Output of a DFT surrogate for known or invented materials (not simulated directly):

Task: estimate the ML-PBEsol result for the (10-14) surface of SrLaCu2 in R3m.
Answer: electron work function 2.79 eV

Task: estimate the ML-r2SCAN result for orthorhombic NbGd$_3$O$_7$ in Pnma, #62.
Answer: hole effective mass 2.55 mₑ

Q: What does ML-r2SCAN give for Co4Al5Si in C2/m?
A: The rigidity modulus is 94 GPa.

Task: estimate the ML-r2SCAN result for the amorphous SiO$_2$/HfO$_2$ interface modified by an oxide layer of 50 at.% Be and 50 at.% Sr on a cation basis (remark: a learned potential made the glass; this method failed a lab check; the HfO2 is largely crystalline).
Answer: Vth change -0.661 V

Task: estimate the ML-r2SCAN+rVV10 result for amorphous B41Hf38Y21 oxynitride with 43% N (remark: a learned potential made the glass).
Answer: density ρ 6.31 g/cm^3

Task: estimate the ML-r2SCAN+rVV10 result for tetragonal ZrAlCuS$_4$ in P4$_1$22, #91 (at 300 K).
Answer: monoisotopic lattice thermal conductivity 3.6 W m-1 K-1

Q: What does ML-r2SCAN+rVV10 give for single-layer WSi$_2$N$_4$ contacted by TaN(110)?
A: The unrelaxed work of adhesion is 1.11 J/m2.

Task: estimate the ML-r2SCAN and HSE06 result for Nd6FeSi2S14 in P3.
Answer: static relative permittivity 15.6